Estimates, from a fitted model

# ML-estimated energy gap [eV]; ML-estimated Debye temperature [kelvin]
KNaO = 3.37, 370
HfTaN₃ = 1.70, 470
OsAs₁.₂₅P₀.₇₅ = 0.91, 440
Be₀.₂₅Co₀.₇₅S = 1.37, 390
K₂In₆H₂S₁₁ = 2.63, 210
InSb₂ClO₄ = 2.79, 290
Cr₂TeO₂ = 0.95, 340
Cs₃NdF₆ = 8.93, 180
Co₀.₁₄Mg₀.₈₆TeO₄ = 3.06, 520
Ag₂HgS₁.₉Se₀.₁ = 1.38, 140
Nd₂ClC₀.₉Pb₀.₁N₃ = 2.87, 280
Ti₂Fe₉B₆O₂₂ = 1.97, 520
Bi₄Cr₃Br₁₂ [Cm] = 1.10, 130
EuInO3 = 3.16, 400
Ga₂FeHg₄Sb₂Cl₁₁ = 2.23, 140
Gd₃SbO₇ [P1̄] = 4.69, 430
Ca0.7Pb0.3F2 = 6.88, 370
Si₂TeH₆ = 3.99, 190
KSmSiSe₄ = 2.60, 190
P₁.₇₅As₀.₂₅Pd₃S₈ [P3̄m1] = 2.11, 190
Gd₂FeSbO₇ = 2.56, 460
Nb₀.₉₉₃₄Se₄Ga₀.₉₈₆₆Cr₀.₀₂ = 1.24, 220
NdBiFe₂O₆ = 1.87, 400
Ba₂LaLi₅S₆ = 3.44, 340